Estimated by a model fitted to DFT

Crystal, Method, Remark, Work of separation [J/m²]
cubic KHgF3(100)/cubic Ar(100), surrogate r2SCAN+rVV10, -, 0.2
B2 VTc(100)/orthorhombic CaNb2O4(010), surrogate r2SCAN+rVV10, this method failed a lab check: work of separation, 1.2
perovskite LaLuO3(100)/tetragonal Pb2ZrTiO6(100) [perovskite (110)], surrogate r2SCAN+rVV10, -, 2.7
orthorhombic NiSi(001)/cubic TiIr3(110), surrogate r2SCAN+rVV10, -, 4.9
C2/m NbSb2(20-1) on P-421c Pd4Se(110), surrogate r2SCAN+rVV10, -, 2.9
tetragonal W5Si3(100)/trigonal Ti6O(10-10), surrogate r2SCAN+rVV10, -, 5.2
cubic HfO2(110)/cubic BaSe(100), surrogate r2SCAN+rVV10, -, 0.6
AlB2-type YSi2(11-20)/MAX-phase Ti2GaN(0001), surrogate r2SCAN+rVV10, -, 3.3